# A fitted model's guesses for materials that may not exist (not first-principles results)

When K on Ba's site in BaF2 (space group Pnma) is calculated with ML-DFT-HSE06 (remark: further charges may be stable), the (0/-1) defect level above the top of the valence band is 1.1 eV.

When a P_S center in SrS3 (space group No. 113) is calculated with ML-DD-RSH-CAM (remark: further charges may be stable), the (0/-1) defect level above the top of the valence band is 1.3 eV.

We ran ML-DFT-HSE06 on a N_O center in LiNbO2 (space group No. 160) (remark: further charges may be stable) and found that its (0/-1) defect level above the top of the valence band is 0.1 eV.

When a Cl_O center in Y2O2S (space group No. 164) is calculated with ML-DFT-HSE06 (remark: further charges may be stable), the (0/-1) defect level above the top of the valence band is 4.0 eV.

When an Ag_Ba center in Ba2LaAg5O6 (space group No. 12) is calculated with ML-r2SCAN with HSE06 band edges (remark: further charges may be stable), the (0/-1) defect level above the top of the valence band is 0.6 eV.

When a praseodymium-on-sulfur antisite in CdPrRbS$_{3}$ (space group P6$_{3}$mc) is calculated with ML-DD-RSH-CAM (remark: further charges may be stable; 4f levels left out), the (0/-1) defect level above the top of the valence band is 3.3 eV.

We ran ML-r2SCAN with HSE06 band edges on N on O's site in Ti2SnO6 (space group C2/c) (remark: further charges may be stable) and found that its (0/-1) defect level above the top of the valence band is 1.9 eV.

When a Li_Po center in Mg4PoSe3 (space group No. 164) is calculated with ML-r2SCAN+rVV10 with HSE06 band edges (remark: further charges may be stable), the (0/-1) defect level above the top of the valence band is 1.0 eV.

When a N_Se center in Al8Se7S (space group No. 215) is calculated with ML-r2SCAN+rVV10 with HSE06 band edges (remark: further charges may be stable), the (0/-1) defect level above the top of the valence band is 0.5 eV.

We ran ML-r2SCAN with HSE06 band edges on a Mg_Ga center in Ga4AsP3 (space group No. 215) (remark: further charges may be stable) and found that its (0/-1) defect level above the top of the valence band is 0.0 eV.

When a Li_Cd center in Cd4TeSe3 (space group No. 25) is calculated with ML-DD-RSH-CAM (remark: further charges may be stable), the (0/-1) defect level above the top of the valence band is 0.1 eV.

We ran ML-r2SCAN with HSE06 band edges on a Li_Zn center in K2ZnSiSe4 (space group No. 82) (remark: further charges may be stable) and found that its (0/-1) defect level above the top of the valence band is 0.7 eV.

We ran ML-DD-RSH-CAM on a C_O center in NaLi3TiO4 (space group No. 88) (remark: further charges may be stable) and found that its (0/-1) defect level above the top of the valence band is 5.5 eV.

We ran ML-DD-RSH-CAM on a Ca_S center in ZnAl2S4 (space group No. 155) (remark: further charges may be stable) and found that its (0/-1) defect level above the top of the valence band is 3.6 eV.

We ran ML-DFT-HSE06 on a C_N center in Sr2ZnN2 (space group No. 139) (remark: further charges may be stable) and found that its (0/-1) defect level above the top of the valence band is 1.0 eV.

We ran ML-r2SCAN with HSE06 band edges on a N_S center in CaNaScS3 (space group No. 11) (remark: further charges may be stable) and found that its (0/-1) defect level above the top of the valence band is 0.5 eV.

We ran ML-DFT-HSE06 on C on As's site in CdAlAsSe (space group R3m) (remark: further charges may be stable) and found that its (0/-1) defect level above the top of the valence band is 0.0 eV.

We ran ML-DFT-HSE06 on V vacancy in VInTe3Se7 (space group C2/c) (remark: further charges may be stable) and found that its (0/-1) defect level above the top of the valence band is 0.5 eV.

We ran ML-DFT-HSE06 on Se vacancy in MgSe (space group P63/mmc) (remark: further charges may be stable) and found that its (0/-1) defect level above the top of the valence band is 3.0 eV.

We ran ML-r2SCAN with HSE06 band edges on a Nd_Tl center in TlInAl2As4 (space group No. 82) (remark: further charges may be stable; 4f levels left out) and found that its (0/-1) defect level above the top of the valence band is 1.5 eV.

We ran ML-r2SCAN+rVV10 with HSE06 band edges on a V_Sb center in Ba3ScSb3 (space group No. 161) (remark: further charges may be stable) and found that its (0/-1) defect level above the top of the valence band is 1.3 eV.

When a V_Al center in CdAlAsTe (space group No. 160) is calculated with ML-DFT-HSE06 (remark: further charges may be stable), the (0/-1) defect level above the top of the valence band is 0.4 eV.

When P vacancy in TlPHWSe6 (space group C2) is calculated with ML-DFT-HSE06 (remark: further charges may be stable), the (0/-1) defect level above the top of the valence band is 0.9 eV.

We ran ML-r2SCAN with HSE06 band edges on a V_Be center in CaBeB2O5 (space group No. 14) (remark: further charges may be stable) and found that its (0/-1) defect level above the top of the valence band is 1.9 eV.

We ran ML-DFT-HSE06 on Fe on Mo's site in BaMo4O8(AsO4)2 (space group I-42m) (remark: further charges may be stable) and found that its (0/-1) defect level above the top of the valence band is 1.0 eV.

We ran ML-DFT-HSE06 on O on P's site in InGaP2 (space group P-4m2) (remark: further charges may be stable) and found that its (0/-1) defect level above the top of the valence band is 1.4 eV.

We ran ML-r2SCAN with HSE06 band edges on a C_P center in LaSiP3 (space group No. 14) (remark: further charges may be stable) and found that its (0/-1) defect level above the top of the valence band is 0.4 eV.

When a Cl_O center in CaMg3(CO3)4 (space group No. 155) is calculated with ML-r2SCAN with HSE06 band edges (remark: further charges may be stable), the (0/-1) defect level above the top of the valence band is 4.6 eV.

When a N_Se center in Th2Se5 (space group No. 60) is calculated with ML-r2SCAN with HSE06 band edges (remark: further charges may be stable), the (0/-1) defect level above the top of the valence band is 0.0 eV.

We ran ML-r2SCAN with HSE06 band edges on an O_F center in CaSnF6 (space group No. 148) (remark: further charges may be stable) and found that its (0/-1) defect level above the top of the valence band is 5.1 eV.

We ran ML-r2SCAN with HSE06 band edges on an In_Ge center in Mg2GeO4 (space group No. 62) (remark: further charges may be stable) and found that its (0/-1) defect level above the top of the valence band is 2.1 eV.

We ran ML-DFT-HSE06 on a C_N center in In2AlN3 (space group No. 36) (remark: further charges may be stable) and found that its (0/-1) defect level above the top of the valence band is 1.1 eV.